film of ZrGe on Cd2SeTe(001)
functional: ML-r2SCAN with HSE06 band edges
remark: this method failed a lab check
Schottky barrier height for electrons: 0.03 eV

film of V3B2 on diamond(110)
functional: ML-r2SCAN with HSE06 band edges
remark: this method failed a lab check
Schottky barrier height for electrons: 4.22 eV

film of Ni3Ge on β-Ga2O3(-201)
functional: ML-r2SCAN with HSE06 band edges
remark: this method failed a lab check
Schottky barrier height for electrons: 0.65 eV

film of ReSi on 3C-SiC(110)
functional: ML-r2SCAN with HSE06 band edges
remark: this method failed a lab check
Schottky barrier height for electrons: 0.57 eV

film of Ni2In on InGaP2(001)
functional: ML-r2SCAN with HSE06 band edges
remark: this method failed a lab check
Schottky barrier height for electrons: 0.87 eV

BeCu on Ge(111)
functional: ML-r2SCAN with HSE06 band edges
remark: this method failed a lab check
Schottky barrier height for electrons: 0.64 eV

LaB6 on AlGaSb2(001)
functional: ML-r2SCAN with HSE06 band edges
remark: this method failed a lab check
Schottky barrier height for electrons: 0.46 eV

film of InBi on β-Ga2O3(100)
functional: ML-r2SCAN with HSE06 band edges
remark: this method failed a lab check
Schottky barrier height for electrons: 0.61 eV